Estimates, from a fitted model

compound | ML-estimated E_g [eV]
GdIn$_{0.94}$Fe$_{0.06}$O$_3$ = 3.62
Fe0.9215Mn0.0485Ho1.98O4 [Fd-3m] = 2.66
Cd$_{0.98}$Mo$_{0.02}$Se = 1.79
O$_6$SeZn$_3$ = 3.91
BaO$_{14}$Sm$_2$W$_5$ = 0.86
K$_2$Te$_3$Zn$_2$ = 2.45
K$_2$VCu$_{0.6}$Ag$_{0.4}$S$_4$ = 1.83
Tl$_{0.95}$Na$_{0.05}$BiSeS = 0.34